Surrogate-model predictions

## ZnSe (F-43m), migration of interstitial W, zinc-blende, charge 0
ML-HSE06 results
migration enthalpy: 1.18 eV

## bulk 2H-MoS2, complex of a vacant S site and an extra Be atom between lattice sites at nearest-neighbour separation
estimated HSE06 results
remark: shallow levels aren't counted
+1/0 level below the conduction band minimum: 1.04 eV

## 4H-SiC (P63mc), interstitial Fe atom in the first coordination shell of a single Ge atom replacing Si
estimated HSE06 results
binding energy (positive if they attract) (Ge_Si(0) + Fe_i(0) → Ge_Si–Fe_i(0)): 0 eV

## monoclinic Ga2O3, nearest-neighbour pair of As occupying one O site and the Ga interstitial
ML-HSE06 results
binding energy for As_O(+1) + Ga_i(+3) → As_O–Ga_i(+4): -0.33 eV

## c-In2O3, C on O's site next to S on O's site
estimated HSE06 results
remark: shallow levels aren't counted
thermodynamic +6/+4 level above the valence band: 1.19 eV

## zinc-blende ZnS, complex of Cl on the S site and Na on the Zn site
ML-predicted HSE06 results
complex binding energy with E_F at the conduction band's bottom: 0.87 eV

## TaN, In(N) diffusing via V(N), WC-type
ML-r2SCAN results
kinetic barrier to long-range diffusion: 5.43 eV

## tetragonal ZrO2, Ta interstitial [+2]
estimated HSE06 results
migration barrier: 2 eV

## HfZrO4 (Pc), interstitial Te atoms in charge state +6, ordered ferroelectric
ML-estimated r2SCAN results
migration barrier: 2.89 eV

## bulk hexagonal BN, complex of a vacancy on the B site and a Na interstitial
ML-predicted HSE06 results
association energy for v_B(-2) + Na_i(+1) → v_B–Na_i(-1): 5.01 eV

## wurtzite GaN (P63mc), B atom occupying a Ga site paired with B in place of one Ga atom
ML-HSE06 results
energy lowering upon pairing, B_Ga(0) + B_Ga(0) → B_Ga–B_Ga(0): -0.05 eV

## w-AlN, Ag_Al-Y_Al pair
estimated HSE06 results
remark: shallow levels aren't counted
(+1/0) level measured from the valence band maximum: 0.38 eV

## Si3N4 (P63/m), +3 state of the Mn interstitial, β-phase
estimated r2SCAN results
migration barrier: 0.43 eV

## monoclinic HfO2 (P21/c), single Hf vacancy immediately neighbouring a single Hf vacancy
surrogate HSE06 results
binding energy (positive if they attract) (v_Hf(-4) + v_Hf(-4) → v_Hf–v_Hf(-8)): -1.76 eV

## diamond, complex of substitutional S on the C site and interstitial Cu at nearest-neighbour separation
ML-predicted HSE06 results
remark: shallow levels aren't counted
+3/+2 ionization level above the VBM: 0.48 eV

## α-quartz SiO2, nearest-neighbor pair of Re at a Si site and Ca replacing a Si atom
estimated HSE06 results
remark: shallow levels aren't counted
transition level above valence band (-1/-2): 6.14 eV

## InGaZnO4 (P2/m), complex of the N_O substitutional defect and a single Ca atom replacing Zn at nearest-neighbour separation, an ordered alloy
surrogate HSE06 results
neutral complex dissociation energy: -0.22 eV

## zircon-type ZrSiO4, Al on the Si site paired with a Hf atom occupying a Si site
ML-HSE06 results
pair binding energy (Al_Si(-1) + Hf_Si(0) → Al_Si–Hf_Si(-1)): 0 eV

## silicon, Mn_Si-V_Si complex
ML-estimated HSE06 results
remark: shallow levels aren't counted
transition level above valence band (0/-1): 0.5 eV

## sinoite (Si2N2O), Sn occupying one Si site as a nearest neighbour of a vacant Si site
estimated HSE06 results
binding energy with pair and constituents neutral: 1.25 eV

## bulk 2H-WS2, single Si atom replacing W immediately neighbouring Ta substituting for W
ML-estimated HSE06 results
remark: shallow levels aren't counted
thermodynamic charge transition level (-1/-2) from the valence band: 0.81 eV

## 2H-WSe2 (P63/mmc), nearest-neighbor pair of a Ta_W substitution and Ni replacing a W atom
estimated HSE06 results
remark: shallow levels aren't counted
ε(-1/-2) above the valence band maximum: 1 eV

## hexagonal La2O3 (P-3m1), O at an interstitial site as a nearest neighbour of one C atom in place of a host O atom
estimated HSE06 results
fixed-charge binding energy (q = +6): 0.82 eV

## zinc-blende CdTe, Si interstitial with charge 0
surrogate r2SCAN results
diffusion barrier: 0.55 eV